{"formula": "Na3PdPb3S5", "sg": "Fm-3m", "xc": "ML-r2SCAN meta-GGA", "real permittivity ε′ at 633 nm": 8.5}
{"formula": "CaAgTeO6", "sg": "C2/c", "case": "T/K = 300", "xc": "ML-r2SCAN meta-GGA", "phononic part of the thermal conductivity [W/(m·K)]": 5.2}